Estimated by a model fitted to DFT

Calculations on a complex of a substitutional magnesium impurity and vanadium at an interstitial site in cubic diamond (C) with estimated DFT-HSE06 (remark: shallow levels aren't counted) yield a transition level above valence band (0/-1) of 3.66 eV. Calculations on S on O's site next to Sr on Y's site in cubic Y2O3 (Ia-3) with ML-DFT-HSE06 yield a binding energy (positive if they attract) (S_O(0) + Sr_Y(-1) → S_O–Sr_Y(-1)) of 0.18 eV. With ML-estimated DFT-HSE06, we obtain for a complex of substitutional phosphorus on the silicon site and substitutional titanium on the carbon site in 4H-SiC (remark: shallow levels aren't counted) a transition level above valence band (+2/+1) of 0.33 eV. With ML-estimated DFT-HSE06, we obtain for a complex of substitutional beryllium on the aluminum site and substitutional titanium on the aluminum site in θ-Al₂O₃ (remark: shallow levels aren't counted) a transition level above valence band (-1/-2) of 6.29 eV.